Learned estimates of DFT results for real and hypothetical materials

Task: estimate the ML-r2SCAN meta-GGA result for CeLaO2Te in I4mm.
Answer: mh* (ab plane) 18 mₑ

Task: estimate the ML-r2SCAN+rVV10 result for tetragonal K₄SnS₄ in P4₂/nmc, #137.
Answer: mh* (ab plane) 5 mₑ

Q: What does ML-r2SCAN meta-GGA give for trigonal Ag₆W₂O₇ClF₃ in P3m1, #156?
A: The mh* (ab plane) is 2.1 mₑ.

Q: What does ML-r2SCAN+rVV10 give for NaLiPb2Br6 in R3?
A: The mh* (ab plane) is 1.6 mₑ.

Q: What does ML-r2SCAN+rVV10 give for rhombohedral CsNaGa₂Cl₈ in R-3, #148?
A: The mh* (ab plane) is 11 mₑ.

Task: estimate the ML-r2SCAN meta-GGA result for K10Ba4Nb2PbO16 in R-3c.
Answer: mh* (ab plane) 9 mₑ

Q: What does ML-r2SCAN meta-GGA give for tetragonal PaTa₂B₃O₁₂ in I4₁/amd, #141?
A: The mh* (ab plane) is 1.8 mₑ.

Task: estimate the ML-r2SCAN+rVV10 result for tetragonal RbK₂MgBr₅ in I4/mcm, #140.
Answer: mh* (ab plane) 2.7 mₑ

Task: estimate the ML-r2SCAN+U result for tetragonal Zn₃CoAl₈O₁₆ in P-4m2, #115.
Answer: mh* (ab plane) 10 mₑ

Task: estimate the ML-r2SCAN+rVV10 result for rhombohedral Ba₄N₂HCl in R-3m, #166.
Answer: mh* (ab plane) 1.9 mₑ

Q: What does ML-r2SCAN+rVV10 give for trigonal NdH₂I in P-3m1, #164?
A: The mh* (ab plane) is 0.3 mₑ.

Q: What does ML-r2SCAN+rVV10 give for RbK2Ag3Sb2 in R-3m?
A: The mh* (ab plane) is 0.8 mₑ.

Q: What does ML-r2SCAN meta-GGA give for rhombohedral BiBe₂LaO₆ in R3, #146?
A: The mh* (ab plane) is 5 mₑ.

Q: What does ML-r2SCAN+rVV10 give for Li2ReI6 in R-3?
A: The mh* (ab plane) is 1.8 mₑ.

Q: What does ML-r2SCAN+U give for rhombohedral Lu₂NiSnO₆ in R-3, #148?
A: The mh* (ab plane) is 1.9 mₑ.

Task: estimate the ML-r2SCAN meta-GGA result for rhombohedral sodium vanadium trioxide in R3c, #161.
Answer: mh* (ab plane) 3.0 mₑ

Task: estimate the ML-r2SCAN meta-GGA result for LaSF in P4/nmm.
Answer: mh* (ab plane) 0.8 mₑ

Task: estimate the ML-r2SCAN meta-GGA result for trigonal RbNaSn₂P₂ in P-3m1, #164.
Answer: mh* (ab plane) 1.0 mₑ

Task: estimate the ML-r2SCAN+rVV10 result for hexagonal NaBaAs in P-62m, #189.
Answer: mh* (ab plane) 1.1 mₑ

Task: estimate the ML-r2SCAN+rVV10 result for rhombohedral KGdSe₂ in R-3m, #166.
Answer: mh* (ab plane) 0.6 mₑ

Q: What does ML-r2SCAN meta-GGA give for tetragonal AcGaO₂S in P4mm, #99?
A: The mh* (ab plane) is 0.9 mₑ.

Task: estimate the ML-r2SCAN meta-GGA result for Np2O2Se in P-3m1.
Answer: mh* (ab plane) 6 mₑ

Task: estimate the ML-r2SCAN+rVV10 result for tetragonal Fr₅HBr₄ in I4/mmm, #139.
Answer: mh* (ab plane) 2.7 mₑ

Task: estimate the ML-r2SCAN meta-GGA result for trigonal PrHfSbO₆ in P312, #149.
Answer: mh* (ab plane) 7 mₑ

Task: estimate the ML-r2SCAN meta-GGA result for rhombohedral Ca₂Hf₇O₁₆ in R-3, #148.
Answer: mh* (ab plane) 3 mₑ

Q: What does ML-r2SCAN meta-GGA give for trigonal Fr₃Ca₂SnF₉ in P-3m1, #164?
A: The mh* (ab plane) is 5 mₑ.

Task: estimate the ML-r2SCAN+U result for Zn2Ni3O8 in P63mc.
Answer: mh* (ab plane) 5 mₑ

Q: What does ML-r2SCAN meta-GGA give for trigonal SrRhAtO₆ in P312, #149?
A: The mh* (ab plane) is 3.0 mₑ.

Q: What does ML-r2SCAN+rVV10 give for NaSn3LuTe5 in R3m?
A: The mh* (ab plane) is 0.4 mₑ.

Q: What does ML-r2SCAN+U give for rhombohedral nickel(II) stannate in R-3, #148?
A: The mh* (ab plane) is 7 mₑ.

Q: What does ML-r2SCAN+rVV10 give for Rb4SiSe4 in P-3m1?
A: The mh* (ab plane) is 5 mₑ.

Task: estimate the ML-r2SCAN+rVV10 result for trigonal Mg₃Pd₂O₅(OH)₄ in P31m, #157.
Answer: mh* (ab plane) 2.2 mₑ